# Machine-learning estimates for possibly hypothetical materials

At the ML-r2SCAN level, Mg₃NbAu₂Sn₃ in P-62m shows a shear elastic modulus of 28 GPa.
At the ML-r2SCAN+rVV10 level, amorphous Ta66Nb25Y9 oxide (remark: a learned potential made the glass) shows a formation energy of -3.1 eV per atom.
At the ML-HSE06 level, AuPClF3 in Pnma shows an estimated energy band gap of 4.4 eV.
According to ML-r2SCAN, Ta₂Al₃Ru₃ in Pmmm has an incompressibility of 218 GPa.
At the ML-r2SCAN level, 60.1BaO·22.4P₂O₅·17.5Nb₂O₅ glass (remark: a learned potential made the glass) shows a static relative permittivity of 12.
At the ML-r2SCAN+rVV10 level, the SbI₃ homobilayer (remark: this method failed a lab check) shows an interfacial work of separation of 0.19 J/m^2.
According to ML-r2SCAN with HSE06's shift, (La₂O₃)₀.₆₆₇(ZrO₂)₀.₃₃₃ glass (remark: a learned potential made the glass; this method failed a lab check) has an estimated Tauc bandgap E_g of 5.0 eV.
At the ML-r2SCAN level, the neutral Vac_{Nb} defect in NbMo₃ in Fm-3m (Nb-rich) shows a formation energy E_f of 3.8 eV.
According to ML-r2SCAN+U, Na₂₃CuMn₄Cl₃₂ in P-42₁c has an incompressibility of 27 GPa.
According to ML-HSE06, Ba₅Sm₈Mn₄O₂₁ in I4/m (remark: 4f levels left out) has an estimated energy band gap of 3.2 eV.
At the ML-r2SCAN level, the (311) face of Zr₈Ag in C2/m shows an E_vac − E_F of 3.9 eV.
At the ML-HSE06 level, Cs2CrCu2NiF11 in Imma shows an estimated energy band gap of 3.6 eV.